# Estimates from a network trained on simulations for materials that may not exist (not first-principles results)

1. CoBaN3 (C2/m): ML-r2SCAN ratio of bulk to shear moduli (K/G) 3.31
2. In3Ag2Ba (P4/mmm): ML-r2SCAN E 46.1 GPa